At the ML-r2SCAN level, MgFe4P2 (Pnnm) shows a shear modulus G of 68 GPa. At the ML model of a dielectric-dependent hybrid with spin–orbit coupling level, the AgSbO3/La0.5Y0.5ScO3 interface on a (001) SrZr0.25Sn0.75O3 substrate (remark: this method failed a lab check) shows a valence band offset of AgSbO3 with respect to La0.5Y0.5ScO3 of 0.6 eV.